At the ML-r2SCAN level, monoclinic Au6Sn4EuCa (space group P2/m) shows a ρλ product along the least favorable axis of 25.3 ×10⁻¹⁶ Ω m².

At the ML-r2SCAN level, monoclinic Zn2Ra2As2O (space group C2/m) (calculated at 300 K) shows an off-diagonal contribution to lattice thermal conductivity in percent of 6.6.

According to ML-r²SCAN+rVV10, orthorhombic GaInS3 (space group Cmc2_1) (calculated at 300 K) has a four-phonon percentage of the total scattering rate of heat-carrying phonons of 6.7.

At the ML-r2SCAN level, monoclinic AgPdTiHf (space group Cm) shows a cohesive energy per atom of 4.76 eV/atom.

At the ML-r2SCAN level, rhombohedral Cd5Mg5Se2O8 (space group R3m) (calculated at 300 K) shows a v_median of heat-carrying phonons of 2.36 km/s.

At the ML-r²SCAN+rVV10 level, monoclinic BiBa6Sb3Se2 (space group C2/m) shows a v_t of 1.93 km/s.

At the ML-r2SCAN level, monoclinic ZnMnSc8La3Ba3 (space group P2/m) shows an imaginary relative permittivity (2nk) at 633 nm of 16.8.

According to ML-r2SCAN, hexagonal Au22Sn8In7Yb (space group P6/mmm) has a Fermi-level DOS including spin-orbit effects of 0.420 per eV per atom.